Surrogate-model predictions

With ML-r2SCAN+rVV10, we obtain for Nb₂₁S₈(110) [I4/m] on top of GeO₂(101̄0) [P3₁21] (remark: this method failed a lab check: work of separation) a work of separation of 3.8 J/m².
Calculations on Ru(101̄0) [P6₃/mmc] on top of ZnCl₂(100) [Pna2₁] with ML-r2SCAN+rVV10 (remark: this method failed a lab check: work of separation) yield a work of separation of 1.3 J/m².